Estimates for ideal, clean interfaces

1. hexagonal Ti(101̄1) deposited on orthorhombic YScO₃(110): ML-r²SCAN+rVV10 (remark: this method failed a lab check: work of separation) work of separation 2.4 J/m²
2. cubic TiN(100) deposited on rhombohedral LiRhO₂(0001): ML-r²SCAN+rVV10 (remark: this method failed a lab check: work of separation) work of separation 0.9 J/m²
3. AgMg(110) on B-ended YB2(0001) (aluminium diboride structure): ML-r²SCAN+rVV10 (remark: this method has passed no lab check, and failed one on pairs that react) work of separation 3.4 J/m²
4. cubic Bi₂Ru₂O₇(111) deposited on hexagonal ZnS(101̄0) [4H polytype]: ML-r²SCAN+rVV10 (remark: this method failed a lab check: work of separation) work of separation 1.1 J/m²